# Machine-learning estimates for materials that may not exist (not first-principles results)

Q: What does ML-DFT (r2SCAN) give for Cs2LaReSb4 (F23)?
A: The electronic permittivity by r2SCAN is 9.4.

Q: What does ML-DFT (r2SCAN) give for a (001)-oriented surface of TlTa$_3$O$_8$ (No. 59)?
A: The ionization potential is 6.51 eV.

Task: estimate the ML model of the study of a defect (r2SCAN, against HSE06's band edges) result for the point defect H$_{i}$ in Sr$_4$SnSe$_2$S$_3$ (No. 166) (remark: further charges may be stable).
Answer: defect's formation energy in mid-gap, under the growth that favours it 1.65 eV

Task: estimate the ML-DFT (r2SCAN) result for ZrB2 on Ga2AsP(110).
Answer: interface energy 1.47 J/m²

Q: What does ML-DFT (r2SCAN) give for La$_2$AgInS$_5$ (No. 33)?
A: The electronic permittivity is 7.49.

Q: What does ML-r2SCANh give for LiTa$_3$O$_5$F$_6$ (No. 15)?
A: The static dielectric constant is 18.2.

Task: estimate the ML-DFT (r2SCAN) result for TmHO (No. 216) (remark: 4f levels left out).
Answer: estimated band gap 4.37 eV

Task: estimate the ML-r2SCAN+rVV10 result for a neutral S vacancy in Mn2HfS6 (P-3m1) (S-rich).
Answer: formation energy 1.50 eV

Task: estimate the ML-DFT (r2SCAN) result for NaCl-type DySb.
Answer: resistivity at 300 K 22.0 μΩ cm

Q: What does ML-r2SCAN+rVV10 give for RuAl(110) on Sr-ended SrZrO3(101) (orthorhombic perovskite structure) (remark: this method failed a lab check)?
A: The work of separation is 1.12 J/m².

Q: What does ML-DFT (r2SCAN) give for the (210) surface of SrIn2Se2 (P2/m)?
A: The ionization potential is 4.01 eV.

Q: What does ML-r2SCAN+rVV10 with HSE06 band edges give for InSe (0001) [P6$_3$/mmc] on top of Sc$_2$O$_2$S (0001) [P6$_3$/mmc], coincidence cell 2?
A: The valence offset (film less substrate) is 0.18 eV.

Task: estimate the ML-DFT (r2SCAN) result for Ca$_3$Al$_2$O$_6$ (No. 187).
Answer: electronic permittivity by r2SCAN 3.13

Q: What does ML-r2SCAN with HSE06 band edges give for F vacancy in SrNiF4 (I41/a) (in the growth that favours it most) (remark: further charges may be stable)?
A: The formation energy with Fermi level in mid gap is 0.82 eV.

Task: estimate the ML-r2SCAN+rVV10 result for Zn (0001) in contact with PbWO$_4$ (101) (remark: this method failed a lab check).
Answer: work of separation 0.45 J/m²

Q: What does ML-hybrid DFT (HSE06) give for LaSe2 (Pnma)?
A: The electronic permittivity is 9.5.